compound  space group  theory  static dielectric constant
orthorhombic magnesium silicon nitride (MgSiN2)  Pna21  ML-r²SCAN  8